compound  space group  functional  result
Sc3Fe9Si4W5  R-3m  ML-r2SCAN  bulk modulus under hydrostatic loading 181 GPa
Zn3Ga3AgAu  P4_2/mnm  ML-r2SCAN  transverse speed of sound 1.50 km/s
CH2N4  P1  ML-r2SCAN+rVV10  highest zone-centre LO frequency 3383 cm-1
CaLaCuAu  F-43m  ML-r2SCAN  reflectivity at the bottom of the spectral dip 38.2 %